# ML estimates

With ML-r2SCAN+rVV10, we obtain for amorphous Ti0.68La0.24Bi0.08O1.84 (remark: a learned potential made the glass) a mass per unit volume of 5.1 g/cm^3. Calculations on the phosphorus self-interstitial in iron(III) phosphide (F-43m, #216) with ML-HSE06 (remark: further charges may be stable) yield a transition level ε(+/0) measured from the VBM of 0.8 eV. With ML-r²SCAN, we obtain for NbIr3 on ZnS(001) an interface energy E_int of 1.6 J/m². Calculations on AgPS3 (C2/m, #12) (at 300 K) with ML-r²SCAN yield a lattice thermal conductivity without isotope scattering of 0.7 W/m-K.